Machine-learning estimates, not calculations

formula, functional, ideal work of separation (W_sep) [J m⁻²]
P63/mmc WSe2(0001) on P-3m1 MgI2(0001), ML-estimated r²SCAN+rVV10, 0.21